Rough figures, taken from calculations and perturbed at random

Q: What does approximate HSE06 give for a complex of Lu at a Hf site and Ti at a Hf site in m-HfO2?
A: The transition level below conduction band (+2/+1) is 5.09 eV.

Q: What does approximate HSE06 give for F at a site normally held by O next to Sr occupying one Hf site in HfZrO4 (space group Pc) (an ordered alloy) (remark: the host may rearrange around F_O–Sr_Hf(+1))?
A: The CBM-referenced depth of ε(+1/-1) is 4.45 eV.

Task: estimate the approximate HSE06 result for the 1NN complex of a vacancy on the O sublattice with the O monovacancy in β-Ga2O3.
Answer: binding energy evaluated at the conduction band's bottom 0.46 eV

Task: estimate the approximate HSE06 result for In on Ga's site next to Te on As's site in ZB GaAs.
Answer: binding energy of the neutral pair 0.16 eV